Crystal & Functional & Remark & n-SBH [eV] \\
\hline
terbium(10-10) on an ilmenite-type calcium stannate (0001) substrate & ML-r²SCAN+rVV10 with HSE06 band edges & this method failed a lab check; 4f levels left out & -0.16 \\
Pt$_{2}$B(0001) on a Ba$_{3}$GeO(010) substrate & ML-r²SCAN+rVV10 with HSE06 band edges & this method failed a lab check & 0.82 \\
HfRu(111) on a calcium pyrovanadate (001) substrate & ML-r²SCAN+rVV10 with HSE06 band edges & this method failed a lab check & 0.55 \\
C2/m TiO(001) on P-3m1 SrMg2Sb2(0001) & ML-r²SCAN+rVV10 with HSE06 band edges & this method failed a lab check & 0.36 \\
iron(100) on a barium triselenide (100) substrate & ML-r²SCAN+rVV10 with HSE06 band edges & this method failed a lab check & 1.22 \\
silver(110) on a barium orthostannate (001) substrate & ML-r²SCAN+rVV10 with HSE06 band edges & this method failed a lab check & 1.66 \\
fcc cobalt(110) on a copper niobium selenide (110) substrate & ML-r²SCAN+rVV10 with HSE06 band edges & this method failed a lab check & 0.85 \\
zirconium silicon selenide (001) on a bismuth selenide (0001) substrate & ML-r²SCAN+rVV10 with HSE06 band edges & this method failed a lab check & -0.60 \\
Pm-3m Sr3SnO(100) on R-3m Bi2Te2Se(0001) & ML-r²SCAN+rVV10 with HSE06 band edges & this method failed a lab check & -0.75 \\
discandium carbide (01-11) on a RbYS$_{2}$(0001) substrate & ML-r²SCAN+rVV10 with HSE06 band edges & this method failed a lab check & 2.86 \\
gold(111) on a copper aluminum diselenide (103) substrate & ML-r²SCAN+rVV10 with HSE06 band edges & this method failed a lab check & 1.41 \\
AuSn(10-10) on a magnesium germanium arsenide (100) substrate & ML-r²SCAN+rVV10 with HSE06 band edges & this method failed a lab check & 0.92 \\
β-W(110) on a HgCdTe$_{2}$(001) [zincblende (100)] substrate & ML-r²SCAN+rVV10 with HSE06 band edges & this method failed a lab check & -0.25 \\
tungsten carbide (10-10) on a silver gallium telluride (101) substrate & ML-r²SCAN+rVV10 with HSE06 band edges & this method failed a lab check & 0.60 \\
Pt$_{3}$Ge$_{2}$(100) on a Sr$_{4}$P$_{2}$O(001) substrate & ML-r²SCAN+rVV10 with HSE06 band edges & this method failed a lab check & 0.86 \\
cobalt aluminide (110) on a Ba$_{2}$ZnBi$_{2}$(010) substrate & ML-r²SCAN+rVV10 with HSE06 band edges & this method failed a lab check & 0.07 \\
Pm-3m PrMg(100) on Cc Cu2SnS3(010) & ML-r²SCAN+rVV10 with HSE06 band edges & this method failed a lab check; 4f levels left out & -0.13 \\
Pm(0001) on a beryllium carbide (111) substrate & ML-r²SCAN+rVV10 with HSE06 band edges & this method failed a lab check; 4f levels left out & 0.93 \\
P-3m1 TiSe2(0001) on Pn-3m SiC2N4(100) & ML-r²SCAN+rVV10 with HSE06 band edges & this method failed a lab check & 3.46 \\
gold(100) on a tantalum pentoxide (100) substrate & ML-r²SCAN+rVV10 with HSE06 band edges & this method failed a lab check & 0.61 \\
ScPd$_{3}$(100) on a rhombohedral indium monoselenide (0001) substrate & ML-r²SCAN+rVV10 with HSE06 band edges & this method failed a lab check & 0.26 \\
gold(111) on a platinum tetrafluoride (110) substrate & ML-r²SCAN+rVV10 with HSE06 band edges & this method failed a lab check & 1.24 \\
MgCu$_{2}$(110) on a silver indium oxide (01-12) substrate & ML-r²SCAN+rVV10 with HSE06 band edges & this method failed a lab check & -0.09 \\
Cmcm HfSi2(010) on I4/mmm Ba2ZrO4(001) & ML-r²SCAN+rVV10 with HSE06 band edges & this method failed a lab check & 0.54 \\
YRh$_{2}$(111) on a Sb$_{2}$Te$_{2}$Se(0001) substrate & ML-r²SCAN+rVV10 with HSE06 band edges & this method failed a lab check & -0.12 \\
Fm-3m Au(111) on P-3m1 CaZn2As2(10-11) & ML-r²SCAN+rVV10 with HSE06 band edges & this method failed a lab check & 1.05 \\
niobium(110) on a zinc tungstate (110) substrate & ML-r²SCAN+rVV10 with HSE06 band edges & this method failed a lab check & 0.44 \\
palladium(111) on a bismuth oxyselenide (112) substrate & ML-r²SCAN+rVV10 with HSE06 band edges & this method failed a lab check & -0.14 \\
Fm-3m Ir(110) on P-4m2 HgCdTe2(112) [zincblende (110)] & ML-r²SCAN+rVV10 with HSE06 band edges & this method failed a lab check & -0.39 \\
P63/mmc Pm(0001) on R3m InSe(0001) & ML-r²SCAN+rVV10 with HSE06 band edges & this method failed a lab check; 4f levels left out & 0.71 \\
aluminum(110) on a chromium(III) chloride (0001) substrate & ML-r²SCAN+rVV10 with HSE06 band edges & this method failed a lab check & 0.83 \\
iron(110) on a RbNdSe$_{2}$(0001) substrate & ML-r²SCAN+rVV10 with HSE06 band edges & this method failed a lab check; 4f levels left out & 2.46 \\